Machine-learning estimates, not calculations

compound; theory; remark; result
Fm-3m Ba2MgWO6(110) on Fm-3m ThO2(110); estimated r²SCAN+rVV10; -; separation work 1.1 J/m²
Co2MnGa(100) [Fm-3m] deposited on AlSb(100) [F-43m]; estimated r²SCAN+rVV10; this method failed a lab check: work of separation; separation work 2.8 J/m²
Ag2ZnSiS4(010) [Pc] deposited on SnO2(100) [P42/mnm]; estimated r²SCAN+rVV10; -; separation work 0.5 J/m²
ZrTe(11-20) [P-6m2] deposited on PbSe(111) [Fm-3m]; estimated r²SCAN+rVV10; this method failed a lab check: work of separation; separation work 1.1 J/m²
BaMoO4(001) [I41/a] deposited on Cu3TaSe4(100) [P-43m]; estimated r²SCAN+rVV10; -; separation work 0.6 J/m²
Fm-3m Cs2TeCl6(110) on Pca21 HfO2(110); estimated r²SCAN+rVV10; -; separation work 0.4 J/m²
Re(0001)/La2SiO5(100); estimated r²SCAN+rVV10; this method failed a lab check: a work of adhesion's change between two substrates; ideal work of separation (W_sep) 1.3 J/m²
R-3m PdCoO2(0001) on Pnma SrCO3(100); estimated r²SCAN+rVV10; this method failed a lab check: work of separation; separation work 1.3 J/m²
NbN(100) [Fm-3m] deposited on ZnGeAs2(110) [I-42d]; estimated r²SCAN+rVV10; this method failed a lab check: work of separation; separation work 1.3 J/m²
NdZn(110) [Pm-3m] deposited on V2AlC(0001) [P63/mmc]; estimated r²SCAN+rVV10; -; separation work 3.3 J/m²
ScB2(11-20) [P6/mmm] deposited on PdGa(100) [P213]; estimated r²SCAN+rVV10; -; separation work 2.6 J/m²
TaSi2(10-11) [P6422] deposited on CdTe(111)B [F-43m]; estimated r²SCAN+rVV10; this method failed a lab check: work of separation; separation work 1.1 J/m²
In4Te3(010) [Pnnm] deposited on GaN(110) [F-43m]; estimated r²SCAN+rVV10; -; separation work 0.7 J/m²
Pbam Bi2Al4O9(010) on F-43m CdTe(110); estimated r²SCAN+rVV10; -; separation work 0.2 J/m²
W(111) [Im-3m] deposited on Si3Ge(110) [P-4m2] [diamond structure (100)]; estimated r²SCAN+rVV10; this method failed a lab check: work of separation; separation work 4.3 J/m²
Nb3Te4(10-10) [P63/m] deposited on NdCd(110) [Pm-3m]; estimated r²SCAN+rVV10; -; separation work 1.6 J/m²
ScAlN2(010) [Pmc21] [wurtzite (10-10)] deposited on FeP2(010) [Pnnm]; estimated r²SCAN+rVV10; -; separation work 2.4 J/m²
Ti8C5(01-12) [R-3m] deposited on DyH2(111) [Fm-3m]; estimated r²SCAN+rVV10; -; separation work 2.1 J/m²
MoP(10-10) [P-6m2] deposited on Bi3Se4(0001) [R-3m]; estimated r²SCAN+rVV10; -; separation work 0.7 J/m²
I41/amd WB(001) on Pnma PbCl2(100); estimated r²SCAN+rVV10; this method failed a lab check: work of separation; separation work 1.1 J/m²
P6/mmm NbB2(10-11) on P-3m1 CaMg2N2(0001); estimated r²SCAN+rVV10; this method failed a lab check: work of separation; separation work 1.4 J/m²
P63/mmc SrCuAs(11-20) on Fm-3m LiI(111); estimated r²SCAN+rVV10; -; separation work 0.8 J/m²
C2/m TaSb2(20-1) on Fd-3m Ge(100); estimated r²SCAN+rVV10; this method failed a lab check: work of separation; separation work 1.2 J/m²
Mg(0001)/NbSi2(0001); estimated r²SCAN+rVV10; this method has passed no lab check, and failed one on pairs that react; ideal work of separation (W_sep) 2.1 J/m²